These calculated values have been blurred a little, so none is exact.

In this work, the E$_{b}$ for neutral defects (energy cost of separating the pair) for the Sn$_\text{Ge}$–As$_\text{Si}$ pair in zinc-blende SiGe (chemically ordered alloy) (remark: As_Si–Sn_Ge(+1) can rearrange into a lower defect; Sn_Ge(0) can rearrange into a lower defect) at the approximate hybrid DFT (HSE06) level is about 0.03 eV.
System: P on Si's site next to a vacancy of Si in diamond cubic Si (Fd-3m); functional: approximate hybrid DFT (HSE06); E$_{b}$ for neutral defects (energy cost of separating the pair): 1.47 eV.
Approximate hybrid DFT (HSE06) predicts the E$_{b}$ for neutral defects (energy cost of separating the pair) for La on Hf's site next to Ta on Hf's site in HfZrO4 (Pc, an ordered alloy) to be about 3.77 eV.
The table lists the approximate hybrid DFT (HSE06) E$_{b}$ for neutral defects (energy cost of separating the pair) for Al on Ti's site next to Ga on Ti's site in rutile TiO2 (P42/mnm) (remark: sensitive to the host's soft mode) as about 0.77 eV.
Evaluating the E$_{b}$ for neutral defects (energy cost of separating the pair) for Nb on Zr's site next to Si on Zr's site in monoclinic ZrO2 (P21/c) with approximate hybrid DFT (HSE06) gives about 0.20 eV.
Estimated E$_{b}$ for neutral defects (energy cost of separating the pair) for the Mg$_\text{Al}$–La$_\text{Al}$ pair in α-Al$_{2}$O$_{3}$ (R-3c, No. 167) (approximate hybrid DFT (HSE06)): 0.7 eV.
Result for Nb on W's site next to a vacancy of W in 2H-WS2 (P63/mmc), approximate hybrid DFT (HSE06) level, E$_{b}$ for neutral defects (energy cost of separating the pair): 0.32 eV.
The approximate hybrid DFT (HSE06) prediction for the E$_{b}$ for neutral defects (energy cost of separating the pair) of the V$_\text{As}$–Se$_\text{As}$ pair in zinc-blende GaAs (F-43m, No. 216) (remark: the host may rearrange around Se_As–v_As(0); Se_As–v_As can rearrange into a lower defect; v_As can rearrange into a lower defect) is 1.45 eV.
The approximate hybrid DFT (HSE06) result for the E$_{b}$ for neutral defects (energy cost of separating the pair) of Be on Si's site next to P on C's site in 4H-SiC (P63mc) is 3.57 eV.
Note that the approximate hybrid DFT (HSE06) E$_{b}$ for neutral defects (energy cost of separating the pair) for the V$_\text{O}$–Ge$_\text{Si}$ pair in low quartz (SiO$_{2}$) is about 0.5 eV.
